# Values estimated by a neural network for possibly hypothetical materials

Calculations on Ta5N6(10-12)/tantalum hemicarbide (0001), lattice match 2 with ML-r2SCAN+rVV10 yield a contact potential V_c of -1.19 eV.
With ML-r2SCAN+U, we obtain for Sr2MnGe2O7 melilite a crystallographic density D_x of 4.43 g/cm^3.
Calculations on the Mg-Zr-Ca-Zn compound MgZrCaZn (F-43m, #216) with ML-DFT (r2SCAN) yield an ε″(633 nm) of 16.6.
Calculations on Hg3SeF4 (Cc, #9) with ML-r2SCAN+rVV10 shifted to the HSE06 gap yield a direct absorption coefficient at 589 nm of 0.0 per μm.